These calculated values have been blurred a little, so none is exact.

For reference, the approximate HSE (+1/+2) CTL above the VBM for the (F_i + v_Ca) complex in CaF2 (calcium fluoride) (Fm-3m) (remark: the host may rearrange around v_Ca–F_i(+2); the host may rearrange around v_Ca–F_i(+1)) is about 0.47 eV.
With approximate r²SCAN, the (-1/0) CTL above the VBM for Sc on Hf's site next to Si on Hf's site in HfO2 (Pca21) is about 0.52 eV.
Note on Ca on Y's site next to Si on Y's site in cubic Y2O3 (Ia-3) (remark: the host may rearrange around Ca_Y–Si_Y(+2)): (+1/+2) CTL above the VBM with approximate r²SCAN is about 0.0 eV.
The approximate r²SCAN prediction for the (-3/0) CTL above the VBM of Si on Hf's site next to a vacancy of Hf in monoclinic HfO2 (P21/c) (remark: the host may rearrange around Si_Hf–v_Hf(0); Si_Hf–v_Hf can rearrange into a lower defect) is about 1.11 eV.
Next is the (P_Si + P_Si) complex in Si2N2O (Cmc2_1) (remark: some electrons of P_Si–P_Si(-4) may be the host's own; P_Si–P_Si(-4) may not be converged), where approximate HSE puts the (-4/-2) CTL above the VBM at 6.32 eV.
In approximate HSE, the (-1/0) CTL above the VBM associated with the (v_Si + v_O) complex in Si2N2O (Cmc2_1) is 2.46 eV.
Density functional theory with approximate HSE puts the (0/+1) CTL above the VBM for Al_C in C (Fd-3m) at about -0.26 eV.
Here the (0/+1) CTL above the VBM for S on C's site next to interstitial C in C (Fd-3m) (remark: the host may rearrange around S_C–C_i(0)) is given by approximate r²SCAN as about 0.2 eV.
The entry for the (F_i + Be_Si) complex in 4H-SiC (remark: Be_Si–F_i can rearrange into a lower defect) records the approximate HSE (-3/-1) CTL above the VBM as 2.59 eV.
